Approximate values: calculated results with some random noise added.

Estimated energy of partitioning from GaAs into Al<sub>0.5</sub>Ga<sub>0.5</sub>As for Be in place of Al or Ga at the interface of Al0.5Ga0.5As on GaAs(001) (1.56×10¹⁴ per cm²) (approximate r²SCAN): about 0.3 eV.
Modelling C substituting for N at the Al<sub>0.25</sub>Ga<sub>0.75</sub>N/GaN(0001) heterointerface (impurity sheet density 2.85×10¹⁴ cm⁻²) with approximate HSE, one finds that the ΔE<sub>seg</sub> (GaN bulk → interface) is about 0.04 eV.
The electron SBH shift that approximate HSE06+SOC assigns to sample 6 of the Si<sub>0.5</sub>Ge<sub>0.5</sub>/amorphous Ti<sub>0.50</sub>(Si,Ge)0.50 junction with P in place of Si at site 3 of plane 1 (adjacent to 4 Ti and 2 Si) is about 0.06 eV.
With the approximate HSE functional, the (0/2+) level's depth below the conduction band minimum for B on Mg's site next to Ga on Mg's site in MgO (Fm-3m) works out to 1.59 eV.
Approximate HSE | C on Ga's site next to O on N's site in wurtzite GaN (P63mc) | binding energy (positive = bound) for neutral defects | 1.2 eV
We report the approximate r²SCAN binding energy between a solute atom and a vacancy (positive if favourable) for diffusion of the Zr<sub>W</sub>-V<sub>W</sub> complex in cubic tungsten (No. 229, bcc) as 0.36 eV.
At the approximate r²SCAN level, the segregation energy per defect for a Σ19(116) boundary in molybdenum with sulfur occupying interstitial position 3 is -3.3 eV.
We report the approximate r²SCAN metastable (2−/−) level relative to the valence band maximum for a complex of B at the Mg position and Ga at the Mg position (BMg–GaMg) in rock-salt magnesium oxide (remark: B_Mg–Ga_Mg(-2) has rearranged away from the named sites) as 5.3 eV.
Checked the approximate HSE E<sub>c</sub>(AlAs) - E<sub>c</sub>(GaAs) for the AlAs/GaAs(001) heterojunction and got 0.16 eV.
The electron SBH shift for the tin dopant replacing silicon at film site 11, next to 7 Ti and 2 Si atoms, in sample 7 of an amorphous Ti<sub>0.50</sub>Si<sub>0.50</sub> contact to silicon, according to approximate r2SCAN (VASP, relaxed), is -0.03 eV.
We consider the Si/Si<sub>0.75</sub>Ge<sub>0.25</sub>(001) heterostructure with S replacing an interfacial Ge or Si atom (impurity sheet density 0.83×10¹⁴ cm⁻²) (remark: the alloy is an ordered stand-in), for which the approximate r²SCAN ΔE<sub>seg</sub> (Si<sub>0.75</sub>Ge<sub>0.25</sub> bulk → interface) is 0.0 eV.
In approximate HSE06+SOC, the E<sub>c</sub>(second layer) - E<sub>c</sub>(first layer) associated with a Cd<sub>0.125</sub>Mg<sub>0.875</sub>S/Zn<sub>0.9375</sub>Mg<sub>0.0625</sub>Se heterostructure, strained to GaAs (110) is about -0.16 eV.
Here the ΔE<sub>seg</sub> (GaN bulk → interface) for C substituting for N at the AlN/GaN(0001) heterointerface (impurity sheet density 2.85×10¹⁴ cm⁻²) is given by approximate HSE as -0.09 eV.
What does approximate r²SCAN give for the ΔE vs. main interface site (Ge site, Si<sub>0.25</sub>Ge<sub>0.75</sub> atomic layer 1) of Al_Ge or Al_Si at the Ge/Si<sub>0.25</sub>Ge<sub>0.75</sub>(001) heterointerface (impurity sheet density 1.59×10¹⁴ cm⁻²) (remark: the alloy is an ordered stand-in)? about 0.08 eV.
Density functional theory with approximate HSE puts the ΔE<sub>seg</sub> (Al<sub>0.25</sub>Ga<sub>0.75</sub>As bulk → interface) for O substituting for As at the Al<sub>0.25</sub>Ga<sub>0.75</sub>As/GaAs(001) heterointerface (impurity sheet density 1.56×10¹⁴ cm⁻²) at 0.05 eV.
For the E<sub>c</sub>(second layer) - E<sub>c</sub>(first layer) for a Zn<sub>0.25</sub>Cd<sub>0.75</sub>S<sub>0.875</sub>Se<sub>0.125</sub>/ZnTe heterostructure, strained to InP (001), the approximate HSE06+SOC value is about 1.34 eV.
